{"compound": "SrPdZn₂Ga₄", "space_group": "R3̄m, No. 166", "method": "ML-r2SCAN", "imaginary part of the interband dielectric function at 1 eV": 30.4}